## ScNi2 deposited on InAlAs2(001)
ML-r2SCAN results
interfacial energy σ: 0.18 J/m^2

## Er deposited on AlN(000-1)
ML-r2SCAN results
interfacial energy σ: 0.20 J/m^2

## ScAg4 deposited on Cd2SeTe(110)
ML-r2SCAN results
interfacial energy σ: -0.04 J/m^2

## TiB deposited on GaN(0001)
ML-r2SCAN results
interfacial energy σ: -0.36 J/m^2

## NbPt2 deposited on Si(100)
ML-r2SCAN results
interfacial energy σ: -0.03 J/m^2

## TiPdGe deposited on c-BN(001)
ML-r2SCAN results
interfacial energy σ: 3.28 J/m^2

## Nb5Te4 on AlGaN2(000-1)
ML-r2SCAN results
interfacial energy σ: 1.47 J/m^2

## LuB2 deposited on H-terminated diamond(111)
ML-r2SCAN results
interfacial energy σ: 1.07 J/m^2

## Au deposited on InP(100)
ML-r2SCAN results
interfacial energy σ: 0.44 J/m^2

## ZrZn2 on AlGaN2(000-1)
ML-r2SCAN results
interfacial energy σ: -0.40 J/m^2

## PtSn deposited on AlGaAs2(001)
ML-r2SCAN results
interfacial energy σ: 0.83 J/m^2

## TaN deposited on AlSb(001)
ML-r2SCAN results
interfacial energy σ: -0.82 J/m^2

## ZrSi deposited on AlN(0001)
ML-r2SCAN results
interfacial energy σ: 2.27 J/m^2

## PdSi on diamond(001)
ML-r2SCAN results
interfacial energy σ: 3.91 J/m^2

## V deposited on β-Ga2O3(010)
ML-r2SCAN results
interfacial energy σ: -1.18 J/m^2

## ZrIr2 deposited on GaSb(110)
ML-r2SCAN results
interfacial energy σ: 0.72 J/m^2

## V3B2 on In2AsP(110)
ML-r2SCAN results
interfacial energy σ: 1.32 J/m^2

## V2AlC deposited on AlN(10-10)
ML-r2SCAN results
interfacial energy σ: 2.21 J/m^2

## Y5Ge3 deposited on AlN(10-10)
ML-r2SCAN results
interfacial energy σ: 1.42 J/m^2

## Lu5Si3 deposited on CdSe(000-1)
ML-r2SCAN results
interfacial energy σ: -1.37 J/m^2

## VB deposited on AlP(001)
ML-r2SCAN results
interfacial energy σ: 2.19 J/m^2

## Sb deposited on InP(110)
ML-r2SCAN results
interfacial energy σ: 0.56 J/m^2

## Pd5B2 deposited on H-terminated diamond(111)
ML-r2SCAN results
interfacial energy σ: 0.39 J/m^2

## ZrRu2 on GaN(10-10)
ML-r2SCAN results
interfacial energy σ: 0.90 J/m^2